ordered Ba4.5Sr0.5Si2O3 (#187), Ba_Si–Si_Ba double antisite, charge: 0 by ML-r2SCAN → energy to exchange two nearby atoms 4.03 eV
MnCuAuGa (#216), Cu_Au–Au_Cu double antisite, charge: 0 by ML-r2SCAN → energy to exchange two nearby atoms 0.01 eV
Ra2GdNpO6 (Fm-3m), Ra and Gd on each other's sites, charge: 0 by ML-r2SCAN → energy to exchange two nearby atoms 2.59 eV
Ca6AgMg2 (#71), Ag_Mg–Mg_Ag double antisite, charge: 0 by ML-r2SCAN → energy to exchange two nearby atoms 0.02 eV
Pt5Sb3 (Pbam), Sb and Pt on each other's sites, charge: 0 by ML-r2SCAN → energy to exchange two nearby atoms 1.67 eV
VCo2Ni2 (#12), single Co ↔ V site swap, charge: 0 by ML-r2SCAN → energy to exchange two nearby atoms -0.04 eV
(H3O)2MgCo2(SeO4)6·2H2O (#1), Mg_Co–Co_Mg double antisite, charge: 0 by ML-r2SCAN+rVV10 → energy to exchange two nearby atoms 0.09 eV
TaW3N6 (#193), Ta_W–W_Ta double antisite, charge: 0 by ML-r2SCAN → energy to exchange two nearby atoms -0.07 eV
ScTi4Se8 (#166), Sc_Ti–Ti_Sc double antisite, charge: 0 by ML-r2SCAN → energy to exchange two nearby atoms 0.01 eV
Pd5As3 (#44), As_Pd–Pd_As double antisite, charge: 0 by ML-r2SCAN → energy to exchange two nearby atoms 1.75 eV
corundum-type Mg4Nb2O9, Mg_Nb–Nb_Mg double antisite, charge: 0 by ML-r2SCAN → energy to exchange two nearby atoms 1.81 eV
Hf5Co3 (#193), Hf_Co–Co_Hf double antisite, charge: 0 by ML-r2SCAN → energy to exchange two nearby atoms 2.11 eV
Ca8MgInIrPt (#194), In_Ir–Ir_In double antisite, charge: 0 by ML-r2SCAN → energy to exchange two nearby atoms 1.14 eV
Sc4HfRu (P4/mmm), Sc and Ru on each other's sites, charge: 0 by ML-r2SCAN → energy to exchange two nearby atoms 1.59 eV
Ni3Sb4O6Al6 (#217), Ni_Sb–Sb_Ni double antisite, charge: 0 by ML-r2SCAN+U → energy to exchange two nearby atoms 3.02 eV
Ca2SiSe4 (#62), Ca_Si–Si_Ca double antisite, charge: 0 by ML-r2SCAN → energy to exchange two nearby atoms 3.05 eV